Estimates, from a fitted model

compound | ML-estimated energy gap [electron-volts]
O₇Sb₂WZn: 3.3
BaFe₂S₂.₂₆Se₀.₁₁₈Te₀.₄₇₂ (Cmcm): 0.20
Eu₁.₉₅Tb₀.₀₅O₃ (P2₁/c): 4.2
Ba2PSbSe5: 1.7
Ba₀.₂₅Zn₀.₇₅SnS₄Cu₂: 1.6
Rb0.1Cs0.9Tb2Cu3S5: 2.0
MnSn₂O₁.₆S₂.₄: 1.5
K₂NiO₈W₂: 3.2